# Values estimated by a neural network

| crystal | method | remark | work of separation [J/m²] |
|---|---|---|---|
| In(101) on Zr-ended ZrB2(0001) (aluminium diboride structure) | ML-r2SCAN+rVV10 | this method failed a lab check | 3.03 |
| Sn(100) on LaInO3(100) (orthorhombic perovskite structure) | ML-r2SCAN+rVV10 | this method failed a lab check | 0.98 |